1. a-Fe0.55Ni0.11N0.34: ML-r²SCAN (remark: a learned potential made the glass) formation energy relative to the pure elements 0.05 eV/atom
2. amorphous Hf94Fe6 oxide: ML-r²SCAN+rVV10 (remark: a learned potential made the glass) formation energy relative to the pure elements -3.66 eV/atom
3. a-Si0.45Zn0.39Ti0.16O1.61: ML-r²SCAN+rVV10 (remark: a learned potential made the glass) formation energy relative to the pure elements -2.59 eV/atom
4. a-Si0.14As0.19Te0.67: ML-r²SCAN+rVV10 (remark: a learned potential made the glass) formation energy relative to the pure elements 0.07 eV/atom
5. a-Al0.89Zr0.11O1.555: ML-r²SCAN+rVV10 (remark: a learned potential made the glass) formation energy relative to the pure elements -3.28 eV/atom
6. a-Si0.15As0.2Se0.29S0.36: ML-r²SCAN+rVV10 (remark: a learned potential made the glass) formation energy relative to the pure elements -0.27 eV/atom
7. amorphous Ta57Zr27Ti16 oxide: ML-r²SCAN+rVV10 (remark: a learned potential made the glass) formation energy relative to the pure elements -3.23 eV/atom
8. amorphous Ni22C71H7 at 1.820 g/cm³: ML-r²SCAN+rVV10 (remark: a learned potential made the glass) formation energy relative to the pure elements 0.47 eV/atom
9. a-Hf0.69Sn0.31O2: ML-r²SCAN+rVV10 (remark: a learned potential made the glass) formation energy relative to the pure elements -3.09 eV/atom
10. a-SiMgTiOxNy (Si:Mg:Ti = 59:33:8, O:N = 80:20): ML-r²SCAN+rVV10 (remark: a learned potential made the glass) formation energy relative to the pure elements -2.59 eV/atom
11. a-Ga0.15Te0.46Se0.39: ML-r²SCAN+rVV10 (remark: a learned potential made the glass) formation energy relative to the pure elements -0.13 eV/atom
12. amorphous Zr33Hf30Si20Bi17 oxynitride with 19% N: ML-r²SCAN+rVV10 (remark: a learned potential made the glass) formation energy relative to the pure elements -2.85 eV/atom
13. a-AlLaKOxNy (Al:La:K = 47:35:18, O:N = 50:50): ML-r²SCAN+rVV10 (remark: a learned potential made the glass) formation energy relative to the pure elements -2.23 eV/atom
14. a-W0.55Al0.2La0.18Bi0.07O2.325: ML-r²SCAN+rVV10 (remark: a learned potential made the glass) formation energy relative to the pure elements -2.61 eV/atom
15. Co0.77Zr0.23 metallic glass: ML-r²SCAN (remark: a learned potential made the glass) formation energy relative to the pure elements -0.05 eV/atom
16. a-Al0.82Bi0.18O1.5: ML-r²SCAN+rVV10 (remark: a learned potential made the glass) formation energy relative to the pure elements -2.88 eV/atom